# Neural-network predictions for known or invented materials

We ran ML-r2SCAN on Pt₂CaBa₂ (space group R-3) and found that its plasma energy ħω_p is 1.92 eV. When CoY₃Si₃ (space group C2/m) is calculated with ML-r2SCAN, the plasma energy ħω_p is 1.74 eV. We ran ML-r2SCAN on Zn₆Ca₃Sr₂ (space group Cm) and found that its plasma energy ħω_p is 3.32 eV. When Y2Fe3Ga14 (space group P63/mmc) is calculated with ML-r2SCAN, the plasma energy ħω_p is 2.02 eV. When AuPtBa₃ (space group Ima2) is calculated with ML-r2SCAN, the plasma energy ħω_p is 2.13 eV. We ran ML-r2SCAN on NbBe₄F₅ (space group Immm) and found that its plasma energy ħω_p is 2.59 eV. When NiY₃C₄ (space group C2/m) is calculated with ML-r2SCAN, the plasma energy ħω_p is 2.75 eV. We ran ML-r2SCAN on ZrZn₅ (space group Cm) and found that its plasma energy ħω_p is 4.62 eV. We ran ML-r2SCAN on Ag₆CoAl₈Ba₄Ge (space group P-3m1) and found that its plasma energy ħω_p is 3.00 eV. We ran an ML model of the bands' velocities (r²SCAN, with PBEsol's spin-orbit correction) on Rh₄Mg₂Sr (space group I4/mmm) and found that its unscreened plasma frequency ω_p from the r²SCAN functional is 3.30 eV. We ran ML-r2SCAN on Ti2TaMoC4 (space group P63/mmc) and found that its plasma energy ħω_p is 3.37 eV. We ran ML-r2SCAN on GaAu₄Nb₂Ca (space group R-3m) and found that its plasma energy ħω_p is 3.50 eV. When Pd₄CaSi₂ (space group P4₂/mnm) is calculated with ML-r2SCAN, the plasma energy ħω_p is 4.28 eV. We ran ML-r2SCAN on Cu3Rh4Sb (space group R-3m) and found that its plasma energy ħω_p is 4.58 eV. We ran ML-r2SCAN on Au₃CuMg₂ (space group Cmmm) and found that its plasma energy ħω_p is 7.93 eV. When Sc6Fe2Sn (space group Immm) is calculated with ML-r2SCAN, the plasma energy ħω_p is 1.53 eV.